None of the values below was calculated or measured; each is a machine-learned estimate of what the named method would yield. Some random noise has been added.

The surrogate HSE06 hybrid DFT data give the complex binding energy for neutral pair from neutral constituents (> 0 is attractive) for the Fe-Ca pair (Fe_{i}–Ca_{Ge}) in zinc-blende SiGe (an ordered alloy) as about 2.6 eV.
In this work, the segregation energy (negative when the best interface site is more stable than a site inside the semiconductor) for HfN (rock salt) on SiGe (110) with substitutional bismuth on the Si site at the interface (remark: an idealized interface) at the surrogate r2SCAN meta-GGA level is -1.8 eV.
The entry for a film of TiN (001) on Ta$_{3}$N$_{5}$ (110) (pseudobrookite type) with 12.5 atoms of oxygen per square nanometre at the interface (remark: this method failed its lab check) records the surrogate r2SCAN+rVV10 relaxed work of separation (impurity left on the energetically preferred surface) as 0.9 J/m^2.
In the surrogate r2SCAN+rVV10 description of the Cu (111)/Sc-terminated ScB$_{2}$ (0001) (aluminium diboride type) junction incorporating 2.6 atoms/nm² of nitrogen (remark: this method has passed no lab check, and failed one on pairs that react), the relaxed separation energy per unit area is 3.0 J/m^2.
Result for an interface between Pd (fcc) and Si (001) containing the Sc_i defect (remark: an idealized interface), surrogate r2SCAN meta-GGA level, segregation energy (negative when the best interface site is more stable than a site inside the semiconductor): about -2.5 eV.
In surrogate r2SCAN+rVV10, the relaxed work of separation (impurity left on the energetically preferred surface) associated with a layer of Pb (111) on a substrate of B-terminated TaB$_{2}$ (0001) (aluminium diboride type) with 9.4 atoms/nm² of chlorine sandwiched between them (remark: this method has passed no lab check, and failed one on pairs that react) is 0.4 J/m^2.
In this work, the pairing energy for neutral defects (energy cost of separating the pair) for a Sr–Ta defect pair (Sr_Ge–Ta_i) in diamond-cubic germanium at the surrogate HSE06 hybrid DFT level is 2.5 eV.
The surrogate HSE06 hybrid DFT prediction for the pair binding energy (positive if bound) for neutral defects of Bi on O's site next to Se on O's site in rutile TiO2 (P42/mnm) is 1.9 eV.
For the (F_{i}–Na_{i}) defect complex in elemental silicon, the surrogate HSE06 hybrid DFT binding energy for neutral pair from neutral constituents (positive if bound) is about 1.1 eV.
Here the binding energy (positive if they attract) (between neutral defects) for Ta$_\text{i}$-Cu$_\text{i}$ in α-Ge is given by surrogate HSE06 hybrid DFT as 0.87 eV.
When silicon-I containing one iron atom in an interstitial position attached to a cluster of three S substituted next to a vacancy is treated with surrogate HSE06 hybrid DFT, the incremental binding energy (separate cluster and interstitial minus the combined complex, all neutral) is about 1.2 eV.
